Estimated by a model fitted to DFT

Task: estimate the surrogate r²SCAN+rVV10 result for I4/mmm In(101) grown on F-43m NiMnSb(111).
Answer: separation work 2.03 J/m2

Task: estimate the surrogate r²SCAN+rVV10 result for Im-3m V(110) grown on P4/nmm WO3(001) (remark: this method failed a lab check: work of separation).
Answer: separation work 2.27 J/m2

Q: What does surrogate r²SCAN+rVV10 give for R-3c Ga2O3(10-11) grown on P2/c ScNbO4(010)?
A: The separation work is 1.4 J/m2.

Q: What does surrogate r²SCAN+rVV10 give for C2/m NbTe2(20-1) grown on Fm-3m NaI(110) (remark: this method failed a lab check: work of separation)?
A: The separation work is 0.22 J/m2.

Q: What does surrogate r²SCAN+rVV10 give for Pm-3n V3Ge(100) on Immm LiC(101) (remark: this method failed a lab check: work of separation)?
A: The separation work is 1.69 J/m2.

Q: What does surrogate r²SCAN+rVV10 give for Pm-3m ScPt3(111) grown on Pbcm PbO(100) (remark: this method failed a lab check: work of separation)?
A: The separation work is 1.11 J/m2.

Q: What does surrogate r²SCAN+rVV10 give for Pm-3m ScPd3(111) on Pmmn Cu3Sn(100)?
A: The separation work is 3.23 J/m2.

Task: estimate the surrogate r²SCAN+rVV10 result for R-3c LaCuO3(01-12) grown on Cmcm ZrSi(010).
Answer: separation work 5.72 J/m2